compound	space group	theory	remark	result
orthorhombic Ti2ZrO	Cmmm, no. 65	ML-r2SCAN	-	universal anisotropic index 0.176
CeNaCs2Br6 double perovskite	-	ML-r²SCAN+U	-	magnetization 0.025 T
Pb(111)/WO3(−101)	-	ML-r²SCAN+rVV10	this method failed a lab check	contact angle (CA) 80 degrees
tetragonal Cu2Pt3Ta	P4/mmm, no. 123	ML-r2SCAN	-	reflectivity for light of wavelength 550 nm 59.6 %